Neural-network predictions for real and hypothetical materials (not calculations)

ML-r²SCAN run on Ga2RuLa2 (Pbam, #55) finished: bulk modulus = 70 GPa
ML-r²SCAN run on Ni12Ga7GeSn4 (Pm, #6) finished: bulk modulus = 138 GPa